Estimates, from a fitted model

compound | ML-estimated bandgap [eV]
AgBi(TaTe3)2: 0.06
Zr0.08CuPt0.92S4Rh: 0.61
Sr2SiHf2O8: 6.02
Na2Mg3Sn2Se8: 2.17
Sr3Ta5NO14: 3.02
ClInSe4Sr3: 2.81
NaLaTe2: 2.33
Rb0.56Cs1.44PdCl4 (space group No. 123): 2.00